Neural-network predictions for real and hypothetical materials

| crystal | space group | system | theory | remark | result |
|---|---|---|---|---|---|
| ZnCdSe (Zn content 25%)/GaAsSb (Sb content 12.5%) on a (001) InP substrate | - | - | ML-HSE06 with spin–orbit coupling | this method failed a lab check | hole barrier from the first layer into the second -1.01 eV |
| MnCu4 | Cmmm | (100) surface | ML-DFT (r2SCAN) | - | work function 4.43 eV |
| Re(101̄0) (P6₃/mmc)/InGa₃N₄(010) (Cm) [wurtzite (11-20)] | - | - | ML-r²SCAN+rVV10 | this method failed a lab check | work of separation 2.96 J/m² |
| Sb₂Se₃(100) (Pnma)/ZnCr₂O₄(100) (Fd3̄m) | - | - | ML-r²SCAN+rVV10 | this method failed a lab check | work of separation 0.91 J/m² |
| HfO2 | P42/nmc | Eu on Hf's site, in the growth that favours it most | ML-r²SCAN with HSE06 band edges | further charges may be stable | formation energy with Fermi level in mid gap 0.00 eV |
| a-SiO₂/a-HfO₂ (oxide layer: 75% Cs + 25% Al) | - | - | ML-DFT (r2SCAN) | a learned potential made the glass; this method failed a lab check; the HfO2 is largely crystalline | threshold shift -1.750 V |
| SrZrSeS₂ | Pnma | (013)-oriented surface | ML-DFT (r2SCAN) | - | surface energy 0.58 J/m2 |
| amorphous As61Al39 oxide | - | - | ML-DFT (r2SCAN) | a learned potential made the glass | formation energy -2.37 eV/atom |